Surrogate-model predictions

surrogate r2SCAN+rVV10 run on monoclinic TaTe2(20-1)/cubic SnTe(110) (remark: this method failed a lab check: work of separation) finished: separation work = 0.38 J m⁻²
surrogate r2SCAN+rVV10 run on cubic Cu3Au(111)/AuCu3-type TmIn3(100) finished: separation work = 2.38 J m⁻²
surrogate r2SCAN+rVV10 run on Pt(111) in contact with rock salt-structured ZrN(110) (remark: this method has passed no lab check, and failed one on pairs that react) finished: ideal work of separation (W_sep) = 3.96 J m⁻²
surrogate r2SCAN+rVV10 run on hexagonal LaGa2(0001)/hexagonal CdS(0001)A (remark: this method failed a lab check: work of separation) finished: separation work = 2.22 J m⁻²
surrogate r2SCAN+rVV10 run on cubic YIr2(110)/L12 VIr3(100) finished: separation work = 5.11 J m⁻²